# Values estimated by a neural network

1. Zn0.625Cd0.375Se/In0.9375Ga0.0625As0.8125P0.1875 on InP(001): ML-HSE06 + spin-orbit coupling (remark: this method failed a lab check) barrier height for holes going from Zn0.625Cd0.375Se to In0.9375Ga0.0625As0.8125P0.1875 -0.82 eV
2. Si1−xGex (x = 0.15625)/Si1−xGex (x = 0.0625) heterojunction, pseudomorphic on Si(110): ML-HSE06 + spin-orbit coupling (remark: this method failed a lab check) barrier height for holes going from Si0.84375Ge0.15625 to Si0.9375Ge0.0625 0.11 eV
3. Si1−xGex (x = 0.84375)/Si0.28125Ge0.59375Sn0.125 heterojunction, pseudomorphic on Si0.5Ge0.5(001): ML-HSE06 + spin-orbit coupling (remark: this method failed a lab check) barrier height for holes going from Si0.15625Ge0.84375 to Si0.28125Ge0.59375Sn0.125 -0.16 eV
4. Ge/Si0.375Ge0.625 on Si0.6875Ge0.3125(001): ML-HSE06 + spin-orbit coupling (remark: this method failed a lab check) barrier height for holes going from Ge to Si0.375Ge0.625 0.40 eV
5. In0.125Al0.6875Ga0.1875As/aluminum arsenide heterojunction, pseudomorphic on InP(001): ML-HSE06 + spin-orbit coupling (remark: this method failed a lab check) barrier height for holes going from In0.125Al0.6875Ga0.1875As to AlAs 0.14 eV
6. In0.4375Ga0.5625As0.375Sb0.625/In0.8125Al0.1875As0.875P0.125 on AlAs0.375Sb0.625(001): ML-HSE06 + spin-orbit coupling (remark: this method failed a lab check) barrier height for holes going from In0.4375Ga0.5625As0.375Sb0.625 to In0.8125Al0.1875As0.875P0.125 0.72 eV
7. InxGa1−xAs (x = 0.8125)/gallium arsenide heterojunction, pseudomorphic on InP(001): ML-HSE06 + spin-orbit coupling (remark: this method failed a lab check) barrier height for holes going from In0.8125Ga0.1875As to GaAs -0.07 eV
8. GaAs1−xSbx (x = 0.3125)/In0.25Al0.375Ga0.375As0.375P0.625 heterojunction, pseudomorphic on GaAs(001): ML-HSE06 + spin-orbit coupling (remark: this method failed a lab check) barrier height for holes going from GaAs0.6875Sb0.3125 to In0.25Al0.375Ga0.375As0.375P0.625 0.94 eV
9. gallium phosphide/GaAs1−xSbx (x = 0.25) heterojunction, pseudomorphic on AlAs(110): ML-HSE06 + spin-orbit coupling (remark: this method failed a lab check) barrier height for holes going from GaP to GaAs0.75Sb0.25 -0.71 eV
10. gallium arsenide/Si1−xGex (x = 0.84375) heterojunction, pseudomorphic on GaAs(001): ML-HSE06 + spin-orbit coupling (remark: this method failed a lab check) barrier height for holes going from GaAs to Si0.15625Ge0.84375 -0.45 eV
11. In0.4375Ga0.5625As/In0.375Al0.5625Ga0.0625As on GaAs(110): ML-HSE06 + spin-orbit coupling (remark: this method failed a lab check) barrier height for holes going from In0.4375Ga0.5625As to In0.375Al0.5625Ga0.0625As 0.32 eV
12. CdxZn1−xO (x = 0.125)/gallium nitride heterojunction, pseudomorphic on ZnO(0001): ML-HSE06 + spin-orbit coupling (remark: this method failed a lab check) barrier height for holes going from Cd0.125Zn0.875O to GaN 0.12 eV
13. Zn0.4375Cd0.5625S/In0.625Al0.375As on InP(001): ML-HSE06 + spin-orbit coupling (remark: this method failed a lab check) barrier height for holes going from Zn0.4375Cd0.5625S to In0.625Al0.375As -1.12 eV
14. Zn0.125Cd0.625Mg0.25Te/InxAl1−xSb (x = 0.9375) heterojunction, pseudomorphic on CdTe(001): ML-HSE06 + spin-orbit coupling (remark: this method failed a lab check) barrier height for holes going from Zn0.125Cd0.625Mg0.25Te to In0.9375Al0.0625Sb -0.82 eV
15. InAs/Al0.5625Ga0.4375As0.4375Sb0.5625 on InAs0.25P0.75(001): ML-HSE06 + spin-orbit coupling (remark: this method failed a lab check) barrier height for holes going from InAs to Al0.5625Ga0.4375As0.4375Sb0.5625 -0.08 eV
16. In0.375Ga0.625As0.8125Sb0.1875/GaAs1−xSbx (x = 0.5) heterojunction, pseudomorphic on In0.125Al0.875Sb(001): ML-HSE06 + spin-orbit coupling (remark: this method failed a lab check) barrier height for holes going from In0.375Ga0.625As0.8125Sb0.1875 to GaAs0.5Sb0.5 -0.12 eV
17. In0.0625Ga0.9375P0.9375Sb0.0625/AlAs1−xPx (x = 0.5) heterojunction, pseudomorphic on In0.875Al0.125P(001): ML-HSE06 + spin-orbit coupling (remark: this method failed a lab check) barrier height for holes going from In0.0625Ga0.9375P0.9375Sb0.0625 to AlAs0.5P0.5 0.54 eV
18. InP1−xSbx (x = 0.9375)/indium antimonide heterojunction, pseudomorphic on In0.875Al0.125Sb(001): ML-HSE06 + spin-orbit coupling (remark: this method failed a lab check) barrier height for holes going from InP0.0625Sb0.9375 to InSb -0.04 eV
19. In0.25Al0.25Ga0.5As/In0.5Ga0.5As on GaAs(001): ML-HSE06 + spin-orbit coupling (remark: this method failed a lab check) barrier height for holes going from In0.25Al0.25Ga0.5As to In0.5Ga0.5As -0.22 eV
20. Si0.75Ge0.15625Sn0.09375/silicon heterojunction, pseudomorphic on Ge(001): ML-HSE06 + spin-orbit coupling (remark: this method failed a lab check) barrier height for holes going from Si0.75Ge0.15625Sn0.09375 to Si 0.15 eV
21. In0.375Al0.5Ga0.125N/InxAl1−xN (x = 0.125) heterojunction, pseudomorphic on Al0.5Ga0.5N(10−10): ML-HSE06 + spin-orbit coupling (remark: this method failed a lab check) barrier height for holes going from In0.375Al0.5Ga0.125N to In0.125Al0.875N 0.64 eV
22. AlxGa1−xP (x = 0.125)/Si1−xGex (x = 0.5) heterojunction, pseudomorphic on GaAs0.0625P0.9375(001): ML-HSE06 + spin-orbit coupling (remark: this method failed a lab check) barrier height for holes going from Al0.125Ga0.875P to Si0.5Ge0.5 -0.81 eV
23. GaAs1−xPx (x = 0.1875)/Si1−xGex (x = 0.96875) heterojunction, pseudomorphic on Ge(110): ML-HSE06 + spin-orbit coupling (remark: this method failed a lab check) barrier height for holes going from GaAs0.8125P0.1875 to Si0.03125Ge0.96875 -0.64 eV
24. Al0.4375Ga0.5625As0.5P0.5/ZnS1−xTex (x = 0.625) heterojunction, pseudomorphic on InP(001): ML-HSE06 + spin-orbit coupling (remark: this method failed a lab check) barrier height for holes going from Al0.4375Ga0.5625As0.5P0.5 to ZnS0.375Te0.625 0.12 eV
25. Si1−xGex (x = 0.125)/Si1−xGex (x = 0.1875) heterojunction, pseudomorphic on Pt0.25Sn0.75(110): ML-HSE06 + spin-orbit coupling (remark: this method failed a lab check) barrier height for holes going from Si0.875Ge0.125 to Si0.8125Ge0.1875 -0.02 eV
26. InxAl1−xP (x = 0.375)/AlxGa1−xP (x = 0.5) heterojunction, pseudomorphic on GaAs(001): ML-HSE06 + spin-orbit coupling (remark: this method failed a lab check) barrier height for holes going from In0.375Al0.625P to Al0.5Ga0.5P -0.21 eV
27. In0.25Al0.375Ga0.375As/Al0.1875Ga0.8125P0.5625Sb0.4375 heterojunction, pseudomorphic on Ge(110): ML-HSE06 + spin-orbit coupling (remark: this method failed a lab check) barrier height for holes going from In0.25Al0.375Ga0.375As to Al0.1875Ga0.8125P0.5625Sb0.4375 -0.33 eV
28. Al0.1875Ga0.8125As0.375Sb0.625/InxAl1−xSb (x = 0.0625) heterojunction, pseudomorphic on GaSb(001): ML-HSE06 + spin-orbit coupling (remark: this method failed a lab check) barrier height for holes going from Al0.1875Ga0.8125As0.375Sb0.625 to In0.0625Al0.9375Sb 0.22 eV
29. Si1−xGex (x = 0.5625)/In0.5625Al0.4375As0.3125P0.6875 heterojunction, pseudomorphic on GaAs(001): ML-HSE06 + spin-orbit coupling (remark: this method failed a lab check) barrier height for holes going from Si0.4375Ge0.5625 to In0.5625Al0.4375As0.3125P0.6875 0.67 eV
30. GaAs1−xPx (x = 0.0625)/In0.1875Al0.1875Ga0.625As heterojunction, pseudomorphic on GaAs(110): ML-HSE06 + spin-orbit coupling (remark: this method failed a lab check) barrier height for holes going from GaAs0.9375P0.0625 to In0.1875Al0.1875Ga0.625As -0.02 eV
31. Al0.9375Ga0.0625Sb/In0.5Al0.5As0.9375Sb0.0625 on InP(001): ML-HSE06 + spin-orbit coupling (remark: this method failed a lab check) barrier height for holes going from Al0.9375Ga0.0625Sb to In0.5Al0.5As0.9375Sb0.0625 0.67 eV
32. GaAs1−xSbx (x = 0.0625)/AlxGa1−xAs (x = 0.0625) heterojunction, pseudomorphic on In0.6875Ga0.3125P(001): ML-HSE06 + spin-orbit coupling (remark: this method failed a lab check) barrier height for holes going from GaAs0.9375Sb0.0625 to Al0.0625Ga0.9375As 0.09 eV